Machine-learning estimates, not calculations

InGaZnO4 [P2/m], Ag replacing a Zn atom paired with substitutional Al on the Ga sublattice, an ordered alloy; ML-HSE06 (remark: shallow levels aren't counted); position of the +1/0 level above the VBM 0.28 eV